Surrogate-model predictions for known or invented materials.

Formula & Symmetry & System & Functional & Remark & Result \\
\hline
K$_2$FeF$_4$ (potassium iron fluoride) & Amm2, No. 38 & - & ML-r2SCAN & - & high-frequency dielectric constant 2.23 \\
Pt3S2 & R32 & (10-10) surface & ML-r2SCAN & - & workfunction 5.38 eV \\
ZrWTeO$_8$ & P2, No. 3 & - & ML-r2SCAN & - & effective mass of holes 5.1 m_e \\
Ce-Nb-Pd compound CeNbPd & P6$_3$/mmc, No. 194 & (10$\bar{1}$0)-oriented surface & ML-r2SCAN & - & E$_{surf}$ 1.40 J/m² \\
B20 PdGa(111) on a rhombohedral MgAl$_2$Se$_4$(0001) substrate & - & - & ML-r2SCAN+rVV10 with HSE06 band edges & this method failed a lab check & electron Schottky barrier 0.41 eV \\
KSb$_{0.75}$Ta$_{0.25}$O$_3$/CaTiO$_3$, coherently strained to (001)-oriented SrSnO$_3$ & - & - & an ML model of a dielectric-dependent hybrid + SOC & this method failed a lab check & hole barrier from KTa$_{0.25}$Sb$_{0.75}$O$_3$ into CaTiO$_3$ -0.54 eV \\
Pt$_3$Sn(111) in contact with Y$_2$O$_3$(110) & - & - & ML-r2SCAN+rVV10 with HSE06 band edges & - & electron Schottky barrier 2.93 eV \\
Ag(001) in contact with YB$_2$(10$\bar{1}$1) & - & - & ML-r2SCAN+rVV10 & this method failed a lab check & work of separation 2.09 J/m² \\
Ba-Zn-Sn compound Ba$_2$ZnSn & Fm$\bar{3}$m, No. 225 & - & ML-r2SCAN & - & intraband plasma frequency 1.10 eV \\
Ga$_3$AlP$_4$ (gallium aluminum phosphide) & P$\bar{4}$3m, No. 215 & beryllium substituting for aluminum & ML-DD-RSH-CAM & further charges may be stable & E(0/-) - E$_{VBM}$ 0.05 eV \\
YTaO$_4$ (yttrium tantalum oxide) & Pnc2, No. 30 & - & ML-r2SCAN & - & effective mass of holes 3.5 m_e \\
RhNbF8 & R-3m & - & ML-r2SCAN+rVV10 & - & estimated bandgap 1.69 eV \\
TlPbAsSe$_4$ & Pna2$_1$, No. 33 & - & ML-HSE06 & - & estimated bandgap 1.60 eV \\
CsTmS2 & R-3m & N on S's site, in the growth that favours it most & ML-r2SCAN+rVV10 with HSE06 band edges & further charges may be stable & formation energy with the Fermi level at midgap 1.83 eV \\
Na(110) on ZrO2(001) (baddeleyite structure) & - & - & ML-r2SCAN+rVV10 with HSE06 band edges & - & electron Schottky barrier 0.55 eV \\
MgCl2 & P-3m1 & - & ML-r2SCAN+U+rVV10 & without LO-TO splitting & highest optical phonon frequency at Γ 351 cm^-1 \\
Sc-Tc-Ni-Os compound Sc$_5$TcNi$_5$Os & P3m1, No. 156 & - & ML-HSE06 & - & estimated bandgap 0.00 eV \\
Zr(10$\bar{1}$0)/1L-GaS & - & - & ML-r2SCAN+rVV10 & - & work per unit area to rigidly separate the interface 6.40 J/m² \\
Ca$_3$PtGe$_3$ (calcium platinum germanide) & Cmcm, No. 63 & - & ML-r2SCAN & - & intraband plasma frequency 2.87 eV \\
AlRhAu & P4/nmm & (001) surface & ML-r2SCAN & - & workfunction 4.93 eV \\
PdSn/Si(111) interface, with segregated H & - & - & ML-r2SCAN & - & interfacial energy 0.63 J/m² \\
Sr3Y4O9 & R3 & - & ML-HSE06 & - & estimated bandgap 5.09 eV \\
HfTi$_3$O$_8$ (hafnium titanium oxide) & P$\bar{1}$, No. 2 & interstitial hydrogen atom & ML-r2SCAN with HSE06 band edges & further charges may be stable & E(+/0) - E$_{VBM}$ 3.47 eV \\
amorphous Sb56S44 & - & - & ML-r2SCAN+D3 & a learned potential made the glass & estimated E$_{gap}$ (excl. tail states) 1.31 eV \\